Estimates for ideal, clean interfaces

Immm Nb3B4(101) on R-3m YOF(0001) by estimated r2SCAN+rVV10 (remark: this method failed a lab check: work of separation) → work of separation 0.99 J/m²
cubic ZrOS(110)/spinel Co3O4(110) by estimated r2SCAN+rVV10 → work of separation 1.92 J/m²
orthorhombic Nb3B4(001)/hexagonal V2AlC(0001) by estimated r2SCAN+rVV10 → work of separation 4.65 J/m²
orthorhombic SrSn(111)/fcc Pt(110) by estimated r2SCAN+rVV10 → work of separation 3.5 J/m²
Au(111)/LaAlO3(10−10) by estimated r2SCAN+rVV10 (remark: this method failed a lab check: a work of adhesion's change between two substrates) → work of separation 0.75 J/m²
orthorhombic Cu2CdGeS4(010)/rhombohedral YOF(0001) by estimated r2SCAN+rVV10 → work of separation 0.45 J/m²
B2 TbMg(111)/TiO2(101) [P4_2/mnm] by estimated r2SCAN+rVV10 (remark: this method failed a lab check: work of separation) → work of separation 3.02 J/m²
cubic ZrRh3(110)/cubic BaF2(111) by estimated r2SCAN+rVV10 (remark: this method failed a lab check: work of separation) → work of separation 1.06 J/m²
orthorhombic PtGe(001)/trigonal GeO2(10-10) by estimated r2SCAN+rVV10 (remark: this method failed a lab check: work of separation) → work of separation 2.07 J/m²
orthorhombic ZnSiN2(100)/orthorhombic Na2PtO2(011) by estimated r2SCAN+rVV10 → work of separation 1.64 J/m²
tetragonal FePd(001)/tetragonal YSi2(001) by estimated r2SCAN+rVV10 → work of separation 4.56 J/m²
Pm-3m TbZn(100) on P42/mnm IrO2(110) by estimated r2SCAN+rVV10 → work of separation 5.52 J/m²
Fd-3m SrPd2(110) on Fd-3m YRh2(100) by estimated r2SCAN+rVV10 → work of separation 2.79 J/m²
Fd-3m PrPt2(111) on P4/mmm TiAl(001) by estimated r2SCAN+rVV10 → work of separation 3.84 J/m²
α-Pt2Si(112)/trigonal Li2CeP2(0001) by estimated r2SCAN+rVV10 (remark: this method failed a lab check: work of separation) → work of separation 1.42 J/m²
Pd(111)/Al-terminated V2AlC(0001) by estimated r2SCAN+rVV10 (remark: this method has passed no lab check, and failed one on pairs that react) → work of separation 4.93 J/m²